At the ML-r²SCAN level, the AlGaSb₂(110)/YAs interface shows a specific interfacial energy of 0.65 J m-2. According to ML-r²SCAN, the SiGe(110)/YRh₅ interface has a specific interfacial energy of -2.52 J m-2. At the ML-r²SCAN level, Cr on Si(001), with segregated Sr shows a specific interfacial energy of 1.06 J m-2. According to ML-r²SCAN, the AlSb(110)/TiB₂ interface has a specific interfacial energy of 2.03 J m-2. According to ML-r²SCAN, NiAs on AlGaAs2(110) has a specific interfacial energy of 0.95 J m-2. According to ML-r²SCAN, the Si(100)/NbPtSi interface has a specific interfacial energy of 1.13 J m-2. According to ML-r²SCAN, the 3C-SiC(100)/Ca₅Si₃ interface has a specific interfacial energy of 1.57 J m-2. At the ML-r²SCAN level, the 3C-SiC(110)/Zr₂Rh interface shows a specific interfacial energy of 1.23 J m-2.